These calculated values have been blurred a little, so none is exact

crystal & case & theory & remark & result \\
\hline
w-AlN & H at an interstitial site adjacent to a vacancy on the N sublattice & approximate HSE06 & the atom fills the vacancy & +2/0 level relative to the VBM 3.32 eV \\
polar orthorhombic HfO2 & Mg at a Hf site beside a C_O substitution & approximate HSE06 & - & binding energy for E_F pinned at mid-gap 2.82 eV \\
4H-SiC & F on C's site & approximate HSE06 & - & position of the +1/0 level above the VBM 2.81 eV \\
α-Al2O3 & Hf_Al substitution next to substitutional yttrium on the aluminum sublattice & approximate HSE06 & some electrons of Hf_Al–Y_Al(-3) may be the host's own; some electrons of Hf_Al(-2) may be the host's own & pair binding energy (Hf_Al(-2) + Y_Al(0) + e⁻ → Hf_Al–Y_Al(-3)) 0.89 eV \\